Machine-learning estimates, not calculations

1. film of D03 Fe$_3$Al(111) on β-YSF(0001): surrogate r2SCAN+rVV10 (remark: this method failed a lab check: work of separation) work of interfacial separation 1.25 J m-2
2. P63/mmc Ru(0001) on R-3m Ba3As2O8(0001): surrogate r2SCAN+rVV10 (remark: this method failed a lab check: work of separation) work of interfacial separation 0.48 J m-2
3. P-31m BaSb2O6(11-20) on P212121 BaSiO3(001): surrogate r2SCAN+rVV10 work of interfacial separation 0.78 J m-2
4. Pnnm NiSb2(010) on Pnnm InS(101): surrogate r2SCAN+rVV10 (remark: this method failed a lab check: work of separation) work of interfacial separation 0.6 J m-2